Machine-learning estimates, not calculations

Crystal; Functional; Remark; Result
tetragonal MoO2(100)/trigonal BaZnO2(0001) stack; ML-r2SCAN+rVV10; this method failed a lab check: work of separation; work of separation per unit area 1.04 J m⁻²
fcc Co(100)/cubic MgAl2O4(100) stack; ML-r2SCAN+rVV10; this method failed a lab check: work of separation; work of separation per unit area 1.7 J m⁻²
cubic LuRh2(100)/orthorhombic Pd7Se4(100) stack; ML-r2SCAN+rVV10; -; work of separation per unit area 3.81 J m⁻²
hexagonal TiB2(10-12)/MAX-phase Ti2AlN(0001) stack; ML-r2SCAN+rVV10; -; work of separation per unit area 4.5 J m⁻²
WC-type MoP(10-10)/orthorhombic LaInO3(100) stack; ML-r2SCAN+rVV10; this method failed a lab check: work of separation; work of separation per unit area 1.36 J m⁻²
Heusler Co2FeSi(100)/cubic ScS(100) stack; ML-r2SCAN+rVV10; -; work of separation per unit area 2.24 J m⁻²
hcp Os(0001)/Pu2C3-type Y2C3(110) stack; ML-r2SCAN+rVV10; -; work of separation per unit area 2.91 J m⁻²
fcc Cu(111)/orthorhombic CaCl2(100) stack; ML-r2SCAN+rVV10; this method failed a lab check: work of separation; work of separation per unit area 0.41 J m⁻²
orthorhombic PbCl2(100)/cubic AgBr(100) stack; ML-r2SCAN+rVV10; -; work of separation per unit area 0.32 J m⁻²
Pm-3m TbZn(110) on Pm-3m NiAl(110); ML-r2SCAN+rVV10; -; work of separation per unit area 2.63 J m⁻²
cubic Co2MnSi(111)/orthorhombic Ba2ZnBi2(110) stack; ML-r2SCAN+rVV10; this method failed a lab check: work of separation; work of separation per unit area 1.76 J m⁻²
cubic Ir(111)/rock-salt InTe(100) stack; ML-r2SCAN+rVV10; -; work of separation per unit area 2.01 J m⁻²
tetragonal MoO2(101)/orthorhombic Si2N2O(100) stack; ML-r2SCAN+rVV10; this method failed a lab check: work of separation; work of separation per unit area 3.48 J m⁻²
CsCl-type NdHg(110)/cubic SiGe(110) stack; ML-r2SCAN+rVV10; this method failed a lab check: work of separation; work of separation per unit area 2.41 J m⁻²
F-43m VFeSb(110) on P21/c LaTaO4(100); ML-r2SCAN+rVV10; -; work of separation per unit area 1.26 J m⁻²
Ru(0001) on zircon-structured HfSiO4(101); ML-r2SCAN+rVV10; this method failed a lab check: a work of adhesion's change between two substrates; interface separation energy 1.38 J m⁻²